Machine-learning estimates, not calculations

wurtzite AlN (space group P63mc), As(N)-Zr(Al); ML-estimated hybrid DFT (HSE06); association energy for As(N)^{+3} + Zr(Al)^{+1} ⇌ (As(N)–Zr(Al))^{+4} (positive if bound) -0.91 eV
polar orthorhombic HfO2 (space group Pca21), P(Hf)-Na(i); estimated hybrid DFT (HSE06); association energy for P(Hf)^{-3} + Na(i)^{+1} ⇌ (P(Hf)–Na(i))^{-2} (positive if bound) 1.44 eV
alpha-quartz SiO2, Ca(Si)-Ga(Si); surrogate hybrid DFT (HSE06); association energy for Ca(Si)^{-1} + Ga(Si)^{-1} ⇌ (Ca(Si)–Ga(Si))^{-2} (positive if bound) -0.22 eV
theta-Al2O3, H(i)-Ni(i); estimated hybrid DFT (HSE06); association energy for H(i)^{-1} + Ni(i)^{0} ⇌ (H(i)–Ni(i))^{-1} (positive if bound) 0.4 eV
LiTaO3 (space group R3c), B(i) migration, rhombohedral, q=+1; ML-DFT (r2SCAN); migration barrier 1.25 eV
c-BAs, Se(As)-Si(As); ML-estimated hybrid DFT (HSE06); association energy for Se(As)^{+1} + Si(As)^{-1} ⇌ (Se(As)–Si(As))^{0} (positive if bound) 0.43 eV
InGaZnO4 (space group P2/m), Re(In)-Si(Zn), compositionally ordered alloy; estimated hybrid DFT (HSE06); association energy for Re(In)^{+2} + Si(Zn)^{+2} ⇌ (Re(In)–Si(Zn))^{+4} (positive if bound) -1.07 eV
diamond cubic Si, Fe(i)-O(i); ML-predicted hybrid DFT (HSE06); association energy for Fe(i)^{+1} + O(i)^{0} ⇌ (Fe(i)–O(i))^{+1} (positive if bound) 0.44 eV